{"compound": "LaH2(110) (Fm-3m)/MgGeAs2(110) (I-42d)", "method": "ML-r2SCAN+rVV10 with HSE06 band edges", "remark": "this method failed a lab check", "electron barrier [eV]": 0.5}
{"compound": "SrZn2Au3SeF13", "space_group": "No. 129", "system": "Au vacancy (V_Au)", "method": "ML-DFT-HSE06", "remark": "further charges may be stable", "transition level above valence band (0/-1) [eV]": 1.3}
{"compound": "Cd0.8125Zn0.1875Se/Zn0.25Mg0.75Se0.75Te0.25 interface, (001) orientation, at the in-plane lattice constant of GaAs0.25Sb0.75", "method": "ML-HSE06 with spin–orbit coupling", "remark": "this method failed a lab check", "electron barrier from the first layer into the second [eV]": 1.0}
{"compound": "a-(ZnO)0.839(WO3)0.124(In2O3)0.036", "method": "ML-r2SCAN with HSE06's shift", "remark": "a learned potential made the glass; this method failed a lab check", "predicted Tauc gap [eV]": 3.0}
{"compound": "Ba3SnO(100) (Pm-3m)/NaF(100) (Fm-3m)", "method": "ML-r2SCAN+rVV10 with HSE06 band edges", "remark": "this method failed a lab check", "electron barrier [eV]": 2.5}
{"compound": "a-Ga0.6Ta0.4O1.9/GaN gate stack", "method": "ML-r2SCAN with hybrid band edges", "remark": "a learned potential made the glass; this method failed a lab check", "electron barrier [eV]": 1.5}
{"compound": "C solute in Al at 450 K", "method": "ML-DFT-r2SCAN", "free energy of segregation to grain boundaries [eV]": -0.5}
{"compound": "RbHg3Br7", "space_group": "No. 12", "method": "ML-r2SCAN+rVV10", "bulk modulus [GPa]": 16}
{"compound": "PtAl2 on a ZnS(001) substrate", "method": "ML-r2SCAN with HSE06 band edges", "remark": "this method failed a lab check", "electron barrier [eV]": 1.3}
{"compound": "diindium trioxide", "space_group": "No. 167", "system": "Ir substitutional on O (Ir_O)", "method": "ML-DFT-HSE06", "remark": "further charges may be stable", "transition level above valence band (0/-1) [eV]": 2.6}
{"compound": "BiYO3/PbSnO3 on La0.5Y0.5LuO3(001)", "method": "an ML model of a dielectric-dependent hybrid with spin–orbit coupling", "remark": "this method failed a lab check", "electron barrier from the first layer into the second [eV]": -1.0}
{"compound": "ZnCoGa4O8", "space_group": "No. 216", "method": "ML-DFT-r2SCAN", "bulk modulus [GPa]": 198}
{"compound": "Ta5NbC4", "space_group": "No. 194", "method": "ML-DFT-PBEsol", "bulk modulus [GPa]": 297}
{"compound": "Y3Al5O12(110) (Ia-3d) covered by RuAl2(001) (Fddd)", "method": "ML-r2SCAN+rVV10", "remark": "this method failed a lab check", "work of separation [J/m²]": 1.8}
{"compound": "Ba2CoF6", "space_group": "Cmcm", "method": "ML-r2SCAN+U+rVV10", "remark": "without LO-TO splitting", "highest zone-center phonon frequency [cm⁻¹]": 469}
{"compound": "Be2C(111) (Fm-3m) covered by PrN(100) (Fm-3m)", "method": "ML-r2SCAN+rVV10", "remark": "this method failed a lab check", "work of separation [J/m²]": 1.1}
{"compound": "NiPd2Ir2", "space_group": "No. 139", "system": "Pd_Ir + Ir_Pd antisite pair, charge: 0", "method": "ML-DFT-r2SCAN", "energy to exchange two nearby atoms [eV]": 0.1}
{"compound": "Cd3ZnO4", "space_group": "No. 31", "system": "Cu interstitial (Cu_i)", "method": "ML-DFT-HSE06", "remark": "further charges may be stable", "transition level above valence band (+1/0) [eV]": 1.3}
{"compound": "BL ZrTiTe4", "method": "ML-r2SCAN+rVV10", "remark": "this method failed a lab check", "work of separation [J/m²]": 0.34}
{"compound": "PbPtTeO6", "space_group": "P-31c", "method": "ML-DFT-HSE06", "predicted band gap [eV]": 3.2}
{"compound": "Ba12Mg4TlCd3", "space_group": "No. 63", "method": "ML-r2SCAN+rVV10, quasi-harmonic to first order", "mean linear thermal expansion at 300 K by r2SCAN [10⁻⁶/K]": 19}
{"compound": "HgBeSeS(11-20)", "space_group": "No. 160", "method": "ML-r2SCAN+rVV10", "ionization potential [eV]": 5.7}
{"compound": "C13H16N2O2Te", "space_group": "P-1", "method": "ML-r2SCAN+rVV10", "predicted band gap [eV]": 2.6}
{"compound": "ZnSrF4", "space_group": "I-4", "method": "ML-DFT-r2SCAN", "hole mass [m_e]": 7}
{"compound": "Nb4PtRu5", "space_group": "No. 12", "method": "ML-DFT-r2SCAN", "shear modulus [GPa]": 99}
{"compound": "Ti6CoGa(111)", "space_group": "No. 200", "method": "ML-DFT (LDA)", "work function [eV]": 3.7}
{"compound": "Bi12Ta3MoO28", "space_group": "No. 1", "method": "ML-r2SCAN+U", "predicted band gap [eV]": 1.4}
{"compound": "Mo3Ir3Pd(10-10)", "space_group": "No. 176", "method": "ML-DFT-r2SCAN", "work function [eV]": 4.8}
{"compound": "Lu2ZnS4", "space_group": "Pnnm", "method": "ML-DFT-HSE06", "predicted band gap [eV]": 3.0}
{"compound": "Pb4TiIr3O14", "space_group": "No. 166", "system": "neutral O vacancy (V_O), O-rich chemical potentials", "method": "ML-DFT-r2SCAN", "formation energy [eV]": 0.0}
{"compound": "Na12Fe12S7CrO48", "space_group": "R-3", "system": "neutral O vacancy, O-rich", "method": "ML-r2SCAN+rVV10", "formation energy [eV]": 2.1}
{"compound": "GdNiGa3(131)", "space_group": "No. 65", "method": "ML-r2SCAN+rVV10", "work function [eV]": 4.1}